Estimates for ideal, clean interfaces

1. film of CoGa(110) on Co2MnSi(110): estimated r2SCAN+rVV10 W_sep 4.3 J/m2